Neural-network predictions for possibly hypothetical materials:

Compound; Space group; Functional; Static permittivity
Y18HfMo5O36; P-3; ML-r²SCAN, with HSE06's ε∞; 14.1